Estimates, from a fitted model

compound | ML-estimated fundamental gap [eV]
magnesium cobalt oxide (Mg₃Co₂O₆) = 2.07
PbI (lead monoiodide) = 1.15
rubidium cesium tin iodide (Rb₀.₄Cs₀.₆SnI₃) (Pnma, no. 62) = 1.58
GeOTe (P-1) = 1.68
CuSbO₀.₀₈S₁.₉₂ = 1.38
Li₈P₂O₉ = 7.88
Bi0.48Dy0.52VO4 (I41/amd) = 2.69
Te₀.₀₈Zr₀.₉₂O₂ = 4.75
barium mercury lead sulfide (BaHgPbS₄) (Pnn2, no. 34) = 2.13
CuGa0.29In0.71Se2 = 1.14
Mg₀.₃₃Mn₀.₆₇SiN₂ = 3.71
SnSO = 2.41
AgSb2S3Cl = 1.93
rubidium zirconium copper sulfide (Rb₂ZrCu₂S₄) = 2.31
Ba₂Sb₂Se₅ = 1.34
Ca₂SiS₄ (calcium thiosilicate) = 3.70